{"compound": "BaZr0.75Ti0.25O3/CaZrO3 on KSbO3(001)", "method": "an ML model of a dielectric-dependent hybrid + spin-orbit coupling", "remark": "this method failed a lab check", "conduction band offset E_c(CaZrO3) − E_c(BaZr0.75Ti0.25O3) [eV]": 1.56}
{"compound": "junction between SrZrxSn1−xO3 (x = 0.25) and YLuO3, coherently strained to (001)-oriented Ba0.5Ca0.5Hf0.75Ge0.25O3", "method": "an ML model of a dielectric-dependent hybrid + spin-orbit coupling", "remark": "this method failed a lab check", "conduction band offset E_c(YLuO3) − E_c(SrZr0.25Sn0.75O3) [eV]": 2.02}
{"compound": "junction between β-Al0.25In0.25Ga1.5O3 and β-(AlxGa1−x)2O3 (x = 0.375), coherently strained to (−201)-oriented β-AlIn0.25Ga0.75O3", "method": "an ML model of a dielectric-dependent hybrid + spin-orbit coupling", "remark": "this method failed a lab check", "conduction band offset E_c(β-Al0.75Ga1.25O3) − E_c(β-Al0.25In0.25Ga1.5O3) [eV]": 0.47}
{"compound": "junction between strontium zirconate and sodium niobate, coherently strained to (001)-oriented LaScO3", "method": "an ML model of a dielectric-dependent hybrid + spin-orbit coupling", "remark": "this method failed a lab check", "conduction band offset E_c(NaNbO3) − E_c(SrZrO3) [eV]": -2.21}
{"compound": "junction between β-Al0.5In0.25Ga1.25O3 and β-Al1.25In0.5Ga0.25O3, coherently strained to (001)-oriented β-Ga2O3", "method": "an ML model of a dielectric-dependent hybrid + spin-orbit coupling", "remark": "this method failed a lab check", "conduction band offset E_c(β-Al1.25In0.5Ga0.25O3) − E_c(β-Al0.5In0.25Ga1.25O3) [eV]": 0.24}
{"compound": "junction between β-Al0.75In0.5Ga0.75O3 and β-(AlxGa1−x)2O3 (x = 0.625), coherently strained to (010)-oriented β-Al0.5In0.5GaO3", "method": "an ML model of a dielectric-dependent hybrid + spin-orbit coupling", "remark": "this method failed a lab check", "conduction band offset E_c(β-Al1.25Ga0.75O3) − E_c(β-Al0.75In0.5Ga0.75O3) [eV]": 1.11}
{"compound": "BaSnO3/Sr0.5Pb0.5TiO3 on KNbO3(001)", "method": "an ML model of a dielectric-dependent hybrid + spin-orbit coupling", "remark": "this method failed a lab check", "conduction band offset E_c(Sr0.5Pb0.5TiO3) − E_c(BaSnO3) [eV]": 0.52}
{"compound": "β-Al0.5Ga1.5O3/β-Al1.25In0.25Ga0.5O3 on β-Al1.5In0.5O3(−201)", "method": "an ML model of a dielectric-dependent hybrid + spin-orbit coupling", "remark": "this method failed a lab check", "conduction band offset E_c(β-Al1.25In0.25Ga0.5O3) − E_c(β-Al0.5Ga1.5O3) [eV]": 0.45}
{"compound": "Sr0.5Pb0.5SnO3/Ba0.5Pb0.5ZrO3 on KTaO3(001)", "method": "an ML model of a dielectric-dependent hybrid + spin-orbit coupling", "remark": "this method failed a lab check", "conduction band offset E_c(Ba0.5Pb0.5ZrO3) − E_c(Sr0.5Pb0.5SnO3) [eV]": 0.80}
{"compound": "junction between NaTaxSb1−xO3 (x = 0.75) and NaTaxSb1−xO3 (x = 0.25), coherently strained to (001)-oriented K0.5Na0.5TaO3", "method": "an ML model of a dielectric-dependent hybrid + spin-orbit coupling", "remark": "this method failed a lab check", "conduction band offset E_c(NaTa0.25Sb0.75O3) − E_c(NaTa0.75Sb0.25O3) [eV]": -0.77}
{"compound": "AgTaO3/SrZr0.5Sn0.5O3 on KTaO3(001)", "method": "an ML model of a dielectric-dependent hybrid + spin-orbit coupling", "remark": "this method failed a lab check", "conduction band offset E_c(SrZr0.5Sn0.5O3) − E_c(AgTaO3) [eV]": 2.43}
{"compound": "junction between sodium tantalate and K0.5Na0.5Ta0.25Nb0.75O3, coherently strained to (001)-oriented GdScO3", "method": "an ML model of a dielectric-dependent hybrid + spin-orbit coupling", "remark": "this method failed a lab check", "conduction band offset E_c(K0.5Na0.5Ta0.25Nb0.75O3) − E_c(NaTaO3) [eV]": -0.84}